Q: What does ML-DFT (r2SCAN) give for NbS on AlP(001)?
A: The interface energy is 0.44 J/m².

Task: estimate the ML-DFT (r2SCAN) result for YCu2 on 4H-SiC(0001).
Answer: interface energy 1.21 J/m²

Task: estimate the ML-DFT (r2SCAN) result for AlSb (001) covered by Cr$_3$Ge.
Answer: interface energy 1.73 J/m²

Task: estimate the ML-DFT (r2SCAN) result for AlP (001) covered by Nb$_3$Sb.
Answer: interface energy 0.96 J/m²

Q: What does ML-DFT (r2SCAN) give for InAlP$_2$ (110) covered by PdSi?
A: The interface energy is 0.79 J/m².

Q: What does ML-DFT (r2SCAN) give for SiGe (110) covered by Sn$_4$As$_3$?
A: The interface energy is 0.58 J/m².

Task: estimate the ML-DFT (r2SCAN) result for In$_2$AsP (110) covered by Mo$_3$Si.
Answer: interface energy 1.45 J/m²

Q: What does ML-DFT (r2SCAN) give for BeTe (110) covered by Pt$_2$Si?
A: The interface energy is 1.06 J/m².